Output of a DFT surrogate for materials that may not exist (not first-principles results)

At the ML-DFT (r2SCAN) level, a (11-20) slab of Ba2LaCo9 in P6322, no. 182 shows a work function of 2.67 eV.